Q: What does ML-RPBE give for the (221) surface of orthorhombic Fe5Ga3 (space group Cmmm)?
A: The OH adsorption energy using the revised PBE functional of Hammer, Hansen and Nørskov is -0.36 eV.

Q: What does ML-r2SCAN+rVV10 give for amorphous Ga29Ge12As5Se54 (remark: a learned potential made the glass)?
A: The elastic modulus is 35.1 GPa.

Q: What does ML-r2SCAN+rVV10 give for Pnnm CuSe2(010) on R-3m Cs2O(0001) (remark: this method failed a lab check)?
A: The interfacial work of separation is 0.58 J/m².

Task: estimate the ML-r2SCAN meta-GGA result for a neutral Rh vacancy in LaRh3Pb2 (space group P6/mmm) (Rh-rich).
Answer: E_f 0.56 eV